Learned estimates of DFT results.

At the ML-HSE06 level, tantalum dioxide chloride (Pnma, no. 62) shows a predicted band gap of 4.1 eV. According to ML-HSE06, Ge$_{12}$H$_{10}$SO$_5$ (Pbcm, no. 57) has a predicted band gap of 2.5 eV. According to ML-HSE06, SnZnMgAgO$_4$ (I$\bar{4}$, no. 82) has a predicted band gap of 0.1 eV. At the ML-HSE06 level, Ag$_2$InRb$_2$Ge$_3$Te$_8$ (P$\bar{1}$, no. 2) shows a predicted band gap of 1.1 eV. At the ML-HSE06+D3 level, BiLaSr (Cccm, no. 66) shows a predicted band gap of 0.0 eV. According to ML-HSE06, NaK$_4$Rb$_3$F$_8$ (R$\bar{3}$m, no. 166) has a predicted band gap of 7.9 eV. At the ML-HSE06 with spin-orbit coupling level, Cs6Rb4Nb5Ag5S20 (Fddd) shows a predicted band gap of 2.9 eV. At the ML-HSE06 level, K2ZrAs2Se6 (P-3) shows a predicted band gap of 2.0 eV.